Estimates, from a fitted model

For each compound: ML-estimated Debye temperature [K]; ML-estimated bulk modulus [gigapascals]; ML-estimated formation energy [eV/atom]; ML-estimated shear modulus [GPa]
Hf2Ga2O7, 517 220 -3.07 104
Au(NiGa)6, 334 150 -0.39 56
SrAgPO4, 348 80 -2.48 31.7
HoPt0.95Zn1.05 [Pnma, #62], 217 110 -0.93 33.2
Sr2CuTe0.77W0.23O6, 397 130 -2.24 56
SrCa2Sb2, 223 33 -1.17 19.1
NaCu3Ir4O12, 400 230 -0.92 70
NaZn13-type LaCu13, 324 120 -0.06 47.1